Estimates, from a fitted model

# ML-estimated bandgap [eV]; ML-estimated highest phonon frequency [THz]; ML-estimated bulk modulus B [GPa]; ML-estimated characteristic Debye temperature [K]
RbTa(AgTe₂)₂: 1.42, 6.63, 14.3, 110
Dy₄SnBi₂Se₄O₇: 1.34, 16.8, 88, 260
barium lanthanum gallium oxide Ba₃LaGaO₆: 4.56, 18.8, 92, 320
SrGe(IO₃)₄: 4.16, 24.3, 39.0, 250
Cs1.8K0.2PtBr6: 1.81, 7.22, 11.8, 110
NbSbPtO6 (P42nm): 2.13, 24.9, 209, 470
aluminum gallium arsenide Al₀.₀₄Ga₀.₉₆As: 1.47, 9.81, 74, 340
EuY₂Cu₂SnO₇: 2.20, 20.3, 126, 380
SnTe₃As (R3̄, No. 148): 0.50, 6.81, 34.1, 170
indium gallium copper telluride In₀.₆Ga₀.₄CuTe₂: 1.12, 6.03, 45.7, 210
cesium terbium mercury oxide CsTbHgO₃: 3.34, 19.2, 64, 200
molybdenum tungsten oxide Mo₀.₁₄W₀.₈₆O₂: 1.01, 22.9, 258, 470
K₀.₂Rb₁.₈SnIBr₅: 2.13, 6.51, 12.0, 120
potassium nickel oxide K₃NiO₄: 1.09, 21.9, 34.7, 280
Zn0.91Cu1.09O: 2.05, 17.2, 99, 310
cesium silver zirconium selenide CsAgZrSe₃ (Cmcm, No. 63): 1.13, 6.78, 32.5, 170
Na1.2Li0.8C2O4: 4.18, 50.2, 37.6, 420
barium ruthenium oxide Ba₃Ru₂O₇: 0.23, 19.6, 130, 350
potassium cadmium arsenide K₂Cd₅As₄: 0.48, 5.58, 35.9, 200
KCaGaF6: 9.30, 17.1, 45.1, 350
Mn0.02TePb0.98: 0.33, 1.03, 40.8, 170
rubidium terbium copper telluride RbTb₂CuTe₄ (Cmcm, No. 63): 1.12, 4.93, 35.9, 180
potassium yttrium copper selenide KYCuSe₃: 1.49, 6.66, 37.1, 210
rubidium sodium selenide RbNaSe: 2.70, 5.27, 21.5, 200
calcium cobalt fluoride CaCoF₅: 3.47, 19.2, 47.4, 370
Ba0.06Ca0.94F2: 11.18, 10.8, 79, 480
ZnS0.92Se0.08: 3.41, 9.75, 76, 340
In0.59Ga0.41N: 1.63, 20.3, 152, 460
BiAs₀.₇₅Cr₀.₂₅TeSe₂: 0.37, 6.88, 40.4, 180
Cd₃H₂O₂F₄: 4.54, 47.5, 66, 280
zirconium hafnium oxide Zr₀.₀₄Hf₀.₉₆O₂: 5.64, 23.1, 196, 480
InP₂Sm (C222₁, No. 20): 1.19, 9.13, 77, 310